Q: What does ML-HSE06 hybrid DFT give for Rb$_2$Sn$_2$Te$_3$ [P2$_1$/c]?
A: The predicted bandgap energy is 1.51 eV.